According to ML-r²SCAN+rVV10, orthorhombic BaSi2O5(100) on top of cubic GaSb(110) (remark: this method failed a lab check) has a work of separation of 0.18 J/m².

According to ML-r²SCAN+rVV10, P4/mmm TiAl(101) on I4/mmm Ba2SnO4(001) (remark: this method failed a lab check) has a work of separation of 1.05 J/m².

According to ML-r²SCAN+rVV10, hexagonal ZnO(11-20) on top of tetragonal Zr3GeO8(001) (remark: this method failed a lab check) has a work of separation of 2.07 J/m².

According to ML-r²SCAN+rVV10, tetragonal Ba3In2O6(001) on top of rhombohedral MnTiO3(01-12) (remark: this method failed a lab check) has a work of separation of 1.65 J/m².

At the ML-r²SCAN+rVV10 level, orthorhombic Ta3N5(110) on top of cubic InSb(100) (remark: this method failed a lab check) shows a work of separation of 0.78 J/m².

At the ML-r²SCAN+rVV10 level, Pm-3m Sr3BiN(110) on R-3 SbI3(01-12) (remark: this method failed a lab check) shows a work of separation of 0.89 J/m².

At the ML-r²SCAN+rVV10 level, orthorhombic PtGe2(110) on top of anti-Ruddlesden–Popper Ca4Bi2O(001) (remark: this method failed a lab check) shows a work of separation of 0.90 J/m².

At the ML-r²SCAN+rVV10 level, hexagonal AuSn(10-11) on top of α-Pt2Si(100) (remark: this method failed a lab check) shows a work of separation of 2.21 J/m².